Mg3B2O6 (space group C2/c) by ML-r2SCAN meta-GGA (remark: without LO-TO splitting) → top zone-centre optical mode 1350 cm-1
Tl6Rb9As10Br45 (space group P-1) by ML-r²SCAN+rVV10 (remark: without LO-TO splitting) → top zone-centre optical mode 251 cm-1
Ca4CO6 (space group R-3c) by ML-r2SCAN meta-GGA (remark: without LO-TO splitting) → top zone-centre optical mode 1134 cm-1
GaCd2F7 (space group Pn-3) by ML-r2SCAN meta-GGA (remark: without LO-TO splitting) → top zone-centre optical mode 564 cm-1
Al7Ge2P7 (space group R3m) by ML-r2SCAN meta-GGA (remark: without LO-TO splitting) → top zone-centre optical mode 477 cm-1
CuGa2Al2Li (space group Cmce) by ML-r2SCAN meta-GGA (remark: without LO-TO splitting) → top zone-centre optical mode 392 cm-1
Zn3MnTe4 (space group P-43m) by ML-r2SCAN meta-GGA (remark: without LO-TO splitting) → top zone-centre optical mode 201 cm-1
ZrMnSe3 (space group C2/m) by ML-r2SCAN meta-GGA (remark: without LO-TO splitting) → top zone-centre optical mode 244 cm-1
AsSbO4 (space group P21/c) by ML-r2SCAN meta-GGA (remark: without LO-TO splitting) → top zone-centre optical mode 914 cm-1
Cd4Te3S (space group Pmn21) by ML-r2SCAN meta-GGA (remark: without LO-TO splitting) → top zone-centre optical mode 261 cm-1
Hf6Ba2BCl17 (space group I4/m) by ML-r²SCAN+rVV10 (remark: without LO-TO splitting) → top zone-centre optical mode 622 cm-1
Be5In35Se12 (space group P4mm) by ML-r²SCAN+rVV10 (remark: without LO-TO splitting) → top zone-centre optical mode 444 cm-1
Zn3BeSe4 (space group P-43m) by ML-r²SCAN0 (remark: without LO-TO splitting) → top zone-centre optical mode 465 cm-1
Zn3SbBr3 (space group Pm) by ML-HSEsol (remark: without LO-TO splitting) → top zone-centre optical mode 269 cm-1
V3Mn16Mg2TeO30 (space group P-1) by ML-r²SCAN+U (remark: without LO-TO splitting) → top zone-centre optical mode 699 cm-1
Y2CoFe8 (space group P4/mmm) by ML-r2SCAN meta-GGA (remark: without LO-TO splitting) → top zone-centre optical mode 298 cm-1
WBO3 (space group R-3c) by ML-r²SCAN+U (remark: without LO-TO splitting) → top zone-centre optical mode 1246 cm-1
K4Ge3Te18As8 (space group P4/m) by ML-r²SCAN+rVV10 (remark: without LO-TO splitting) → top zone-centre optical mode 256 cm-1
PdRb2S2 (space group Immm) by ML-r²SCAN+rVV10 (remark: without LO-TO splitting) → top zone-centre optical mode 322 cm-1
BeCs7Sb4As6 (space group Pc) by ML-r²SCAN+rVV10 (remark: without LO-TO splitting) → top zone-centre optical mode 489 cm-1
Mn3SrO4 (space group Fddd) by ML-r²SCAN+rVV10 (remark: without LO-TO splitting) → top zone-centre optical mode 543 cm-1
GaInGeTe (space group Pmma) by ML-r²SCAN+rVV10 (remark: without LO-TO splitting) → top zone-centre optical mode 269 cm-1
Ga2Ca3O6 (space group I4/mmm) by ML-PBE0 (remark: without LO-TO splitting) → top zone-centre optical mode 722 cm-1
AuAgFr2Br6 (space group I4/mmm) by ML-r²SCAN+rVV10 (remark: without LO-TO splitting) → top zone-centre optical mode 236 cm-1
Sc3Ge6N11 (space group P4bm) by ML-r²SCAN+rVV10 (remark: without LO-TO splitting) → top zone-centre optical mode 973 cm-1
V3SrO7 (space group Pnma) by ML-PBEsol+U (remark: without LO-TO splitting) → top zone-centre optical mode 1043 cm-1
RhPu2SN2F3 (space group P4/m) by ML-r2SCAN meta-GGA (remark: without LO-TO splitting) → top zone-centre optical mode 722 cm-1
Sn2LiAs5O10 (space group P21/m) by ML-r2SCAN meta-GGA (remark: without LO-TO splitting) → top zone-centre optical mode 848 cm-1
Sn3Ni2V2Nb2Ge3 (space group Pmma) by ML-r2SCAN meta-GGA (remark: without LO-TO splitting) → top zone-centre optical mode 297 cm-1
CaMnTe2 (space group P21/m) by ML-r²SCAN+rVV10 (remark: without LO-TO splitting) → top zone-centre optical mode 210 cm-1
BiZrNa (space group Pnma) by ML-r²SCAN+rVV10 (remark: without LO-TO splitting) → top zone-centre optical mode 206 cm-1
GaInMgS4 (space group P4122) by ML-r²SCAN+rVV10 (remark: without LO-TO splitting) → top zone-centre optical mode 392 cm-1